According to ML-r2SCAN, Bi in the Rh matrix (T = 400 K) has a grain boundary segregation free energy of -0.97 eV.